Properties predicted by machine learning for materials that may not exist (not simulated directly).

With ML-DFT-r2SCAN, we obtain for Au5Zn2VSc4Mg10 [R3] an interband ε_2 at 3 eV of 12. Calculations on Mn4AuC2Bi [P-6m2] with ML-DFT-r2SCAN yield an interband ε_2 at 3 eV of 13. Calculations on Ga3Ni2La [P6/mmm] with ML-DFT-r2SCAN yield an interband ε_2 at 3 eV of 12. Calculations on VZn3Sr3 [C2/m] with ML-DFT-r2SCAN yield an interband ε_2 at 3 eV of 6.3. With ML-r²SCAN+rVV10, we obtain for SrSc2Bi2 [P63/mmc] an interband ε_2 at 3 eV of 12. Calculations on AgSc2 [Pnma] with ML-DFT-r2SCAN yield an interband ε_2 at 3 eV of 11. Calculations on CaRuGa3 [I-4m2] with ML-DFT-r2SCAN yield an interband ε_2 at 3 eV of 12. With ML-DFT-r2SCAN, we obtain for Zn6HfSc5 [Immm] an interband ε_2 at 3 eV of 13. With ML-DFT-r2SCAN, we obtain for Rh2SnSi [Pmmn] an interband ε_2 at 3 eV of 11. With ML-r²SCAN+rVV10, we obtain for NiLa2Ge [R3m] an interband ε_2 at 3 eV of 12. With ML-DFT-r2SCAN, we obtain for AuRhHf [P4332] an interband ε_2 at 3 eV of 18. Calculations on Co2W2Pt [P42/mnm] with ML-DFT-r2SCAN yield an interband ε_2 at 3 eV of 27. Calculations on HfIr2 [P63/mmc] with ML-DFT-r2SCAN yield an interband ε_2 at 3 eV of 22. With ML-DFT-r2SCAN, we obtain for IrRuV2 [F-43m] an interband ε_2 at 3 eV of 31. Calculations on AuCuZrMg [Fm-3m] with ML-DFT-r2SCAN yield an interband ε_2 at 3 eV of 10. With ML-DFT-r2SCAN, we obtain for VMoGaC [P63mc] an interband ε_2 at 3 eV of 19.